Estimates for ideal, clean interfaces

formula	theory	remark	result
monoclinic HfTe₃(001)/tetragonal Y₂BiO₂(101) junction	surrogate r2SCAN+rVV10	-	work per unit area to separate the interface into two free surfaces 0.84 J m-2
Sc(0001) on a delafossite-structured PtCoO₂(112̄0) substrate	surrogate r2SCAN+rVV10	this method has passed no lab check, and failed one on pairs that react	reversible work per unit area to separate the interface into two free surfaces 5.06 J m-2
monoclinic TiO(201̄)/B2 HoRh(111) junction	surrogate r2SCAN+rVV10	-	work per unit area to separate the interface into two free surfaces 2.92 J m-2
hexagonal Tm(0001)/orthorhombic Ag₃Sn(100) junction	surrogate r2SCAN+rVV10	-	work per unit area to separate the interface into two free surfaces 2.71 J m-2
rhombohedral InF₃(0001)/hexagonal AgCoO₂(0001) junction	surrogate r2SCAN+rVV10	-	work per unit area to separate the interface into two free surfaces 1 J m-2
hexagonal Y₅Ge₃(101̄0)/tetragonal Cs₂HgO₂(001) junction	surrogate r2SCAN+rVV10	this method failed a lab check: work of separation	work per unit area to separate the interface into two free surfaces 1.16 J m-2
AlB2-type ThNi₂(101̄0)/tetragonal Ba₂PbO₄(110) junction	surrogate r2SCAN+rVV10	this method failed a lab check: work of separation	work per unit area to separate the interface into two free surfaces 3.12 J m-2
fluorite-type PrH₂(111)/orthorhombic Ag₃PS₄(010) junction	surrogate r2SCAN+rVV10	this method failed a lab check: work of separation	work per unit area to separate the interface into two free surfaces 1.39 J m-2